Estimated by a model fitted to DFT

Formula & Space group & Case & Method & Result \\
\hline
zinc-blende InP & F-43m & O on P's site next to Y on In's site & ML-HSE06 & association energy for ($\mathrm{O_{P}}$–$\mathrm{Y_{In}}$)$^{0}$ from $\mathrm{O_{P}}^{0}$ + $\mathrm{Y_{In}}^{0}$ (positive means attraction) 0.63 eV \\
low quartz (silicon(IV) oxide) & - & vacancy on the O sublattice adjacent to an interstitial N atom ($\mathrm{V_{O}}$–$\mathrm{N_{i}}$) & surrogate HSE06 & association energy for E$_{F}$ at the CBM (positive means attraction) 0.72 eV \\
h-boron nitride & #194 & Be-for-B substitution adjacent to a Ca-for-B substitution (BeB–CaB) & ML-estimated HSE06 & association energy for ($\mathrm{Be_{B}}$–$\mathrm{Ca_{B}}$)$^{+}$ from $\mathrm{Be_{B}}^{0}$ + $\mathrm{Ca_{B}}^{+}$ (positive means attraction) 1.7 eV \\
α-aluminum(III) oxide & - & Ca-for-Al substitution adjacent to a Nb-for-Al substitution (CaAl–NbAl) & ML-HSE06 & association energy for E$_{F}$ at midgap (positive means attraction) 0.84 eV \\
bixbyite diindium trioxide & - & C-for-In substitution adjacent to a W-for-In substitution (CIn–WIn) & ML-estimated HSE06 & association energy for neutral defects (positive means attraction) 0.89 eV \\
rutile SnO2 & P42/mnm & Si on Sn's site next to interstitial Ni & ML-estimated HSE06 & association energy for ($\mathrm{Si_{Sn}}$–$\mathrm{Ni_{i}}$)$^{2+}$ from $\mathrm{Si_{Sn}}^{0}$ + $\mathrm{Ni_{i}}^{2+}$ (positive means attraction) 0.84 eV \\
C & Fd-3m & Ge on C's site next to a vacancy of C & ML-estimated HSE06 & association energy for ($\mathrm{Ge_{C}}$–$\mathrm{V_{C}}$)$^{0}$ from $\mathrm{Ge_{C}}^{0}$ + $\mathrm{V_{C}}^{0}$ (positive means attraction) 6.32 eV \\
monoclinic indium gallium zinc oxide & #10 & Cd-for-In substitution adjacent to an interstitial N atom ($\mathrm{Cd_{In}}$–$\mathrm{N_{i}}$), long-range-ordered alloy & estimated HSE06 & association energy for ($\mathrm{Cd_{In}}$–$\mathrm{N_{i}}$)$^{2-}$ from $\mathrm{Cd_{In}}^{-}$ + $\mathrm{N_{i}}^{-}$ (positive means attraction) -0.4 eV \\
hexagonal La2O3 & P-3m1 & Ga on La's site next to Mo on La's site & ML-HSE06 & association energy for E$_{F}$ at midgap (positive means attraction) 0.31 eV \\
monoclinic HfO2 & P21/c & As on O's site next to F on O's site & ML-predicted HSE06 & association energy for ($\mathrm{As_{O}}$–$\mathrm{F_{O}}$)$^{0}$ from $\mathrm{As_{O}}^{-}$ + $\mathrm{F_{O}}^{+}$ (positive means attraction) 0.57 eV \\
beta-gallium sesquioxide & #12 & Mo-for-Ga substitution adjacent to a Na-for-Ga substitution (MoGa–NaGa) & estimated HSE06 & association energy for ($\mathrm{Mo_{Ga}}$–$\mathrm{Na_{Ga}}$)$^{0}$ from $\mathrm{Mo_{Ga}}^{2+}$ + $\mathrm{Na_{Ga}}^{2-}$ (positive means attraction) 1.76 eV \\
gallium mononitride & - & Cd-for-Ga substitution adjacent to an interstitial K atom ($\mathrm{Cd_{Ga}}$–$\mathrm{K_{i}}$) & ML-estimated HSE06 & association energy for neutral defects (positive means attraction) 3.37 eV \\
CaF2 & Fm-3m & Te on F's site next to interstitial Cu & ML-estimated HSE06 & association energy for ($\mathrm{Te_{F}}$–$\mathrm{Cu_{i}}$)$^{+}$ from $\mathrm{Te_{F}}^{0}$ + $\mathrm{Cu_{i}}^{+}$ (positive means attraction) 1.04 eV \\
4H-carborundum & - & Sb-for-C substitution adjacent to a vacancy on the C sublattice (SbC–VC) & ML-predicted HSE06 & association energy for neutral defects (positive means attraction) 2.86 eV \\
monoclinic ZrO2 & P21/c & W on Zr's site next to interstitial Cu & ML-HSE06 & association energy for ($\mathrm{W_{Zr}}$–$\mathrm{Cu_{i}}$)$^{3-}$ from $\mathrm{W_{Zr}}^{-}$ + $\mathrm{Cu_{i}}^{-}$ + e⁻ (positive means attraction) 0.58 eV \\
anatase (titanium(IV) oxide) & - & Fe-for-Ti substitution adjacent to a Mg-for-Ti substitution (FeTi–MgTi) & ML-HSE06 & association energy for ($\mathrm{Fe_{Ti}}$–$\mathrm{Mg_{Ti}}$)$^{0}$ from $\mathrm{Fe_{Ti}}^{0}$ + $\mathrm{Mg_{Ti}}^{0}$ (positive means attraction) 0.45 eV \\
ZnTe & F-43m & interstitial H next to interstitial K & estimated HSE06 & association energy for ($\mathrm{H_{i}}$–$\mathrm{K_{i}}$)$^{0}$ from $\mathrm{H_{i}}^{-}$ + $\mathrm{K_{i}}^{+}$ (positive means attraction) 0.63 eV \\
cubic boron monoarsenide & - & As-on-B antisite defect adjacent to a Mg-for-B substitution (AsB–MgB) & ML-predicted HSE06 & association energy for E$_{F}$ at midgap (positive means attraction) 0.78 eV \\
fluorite ceric oxide & - & Li-for-Ce substitution adjacent to an interstitial Na atom ($\mathrm{Li_{Ce}}$–$\mathrm{Na_{i}}$) & ML-predicted HSE06 & association energy for ($\mathrm{Li_{Ce}}$–$\mathrm{Na_{i}}$)$^{0}$ from $\mathrm{Li_{Ce}}^{-}$ + $\mathrm{Na_{i}}^{+}$ (positive means attraction) 1.1 eV \\
zinc blende SiGe & - & N-for-Si substitution adjacent to a P-for-Si substitution (NSi–PSi), long-range-ordered alloy & ML-HSE06 & association energy for E$_{F}$ at the CBM (positive means attraction) 0.58 eV \\
alpha-quartz GeO2 & P3121 & Hf on Ge's site next to interstitial Be & surrogate HSE06 & association energy for neutral defects (positive means attraction) 0.53 eV \\
gallium monoarsenide & - & In-for-Ga substitution adjacent to an interstitial O atom ($\mathrm{In_{Ga}}$–$\mathrm{O_{i}}$) & surrogate HSE06 & association energy for neutral defects (positive means attraction) -0.05 eV \\
CuAu-type InGaAs$_{2}$ & - & Si-for-In substitution adjacent to a Zn-for-In substitution (SiIn–ZnIn), long-range-ordered alloy & estimated HSE06 & association energy for ($\mathrm{Si_{In}}$–$\mathrm{Zn_{In}}$)$^{0}$ from $\mathrm{Si_{In}}^{+}$ + $\mathrm{Zn_{In}}^{-}$ (positive means attraction) 0.25 eV \\
elemental silicon & - & Al substitutional adjacent to a Bi substitutional (AlSi–BiSi) & ML-estimated HSE06 & association energy for neutral defects (positive means attraction) 1.78 eV \\
zinc-blende AlAs & F-43m & Se on As's site next to interstitial C & estimated HSE06 & association energy for ($\mathrm{Se_{As}}$–$\mathrm{C_{i}}$)$^{-}$ from $\mathrm{Se_{As}}^{+}$ + $\mathrm{C_{i}}^{2-}$ (positive means attraction) 1.31 eV \\
zinc monoxide & - & Al-for-Zn substitution adjacent to a Ti-for-Zn substitution (AlZn–TiZn) & estimated HSE06 & association energy for ($\mathrm{Al_{Zn}}$–$\mathrm{Ti_{Zn}}$)$^{3+}$ from $\mathrm{Al_{Zn}}^{+}$ + $\mathrm{Ti_{Zn}}^{2+}$ (positive means attraction) -0.92 eV \\
monoclinic hafnium zirconate & #7 & Ge-for-Zr substitution adjacent to an interstitial Cr atom ($\mathrm{Ge_{Zr}}$–$\mathrm{Cr_{i}}$), long-range-ordered alloy & ML-estimated HSE06 & association energy for neutral defects (positive means attraction) 0.84 eV \\
zircon (ZrSiO$_{4}$) & - & Al-for-Zr substitution adjacent to a W-for-Si substitution (AlZr–WSi) & surrogate HSE06 & association energy for ($\mathrm{Al_{Zr}}$–$\mathrm{W_{Si}}$)$^{3-}$ from $\mathrm{Al_{Zr}}^{-}$ + $\mathrm{W_{Si}}^{2-}$ (positive means attraction) -0.19 eV \\
diamond-cubic Ge & Fd-3m & Pd on Ge's site next to interstitial O & surrogate HSE06 & association energy for neutral defects (positive means attraction) 0.54 eV \\
wurtzite AlN & P63mc & Sb on Al's site next to interstitial H & ML-HSE06 & association energy for neutral defects (positive means attraction) 2.56 eV \\
cubic Sc2O3 & Ia-3 & vacancy of O next to interstitial Li & ML-HSE06 & association energy for ($\mathrm{V_{O}}$–$\mathrm{Li_{i}}$)$^{+}$ from $\mathrm{V_{O}}^{0}$ + $\mathrm{Li_{i}}^{+}$ (positive means attraction) 0.67 eV \\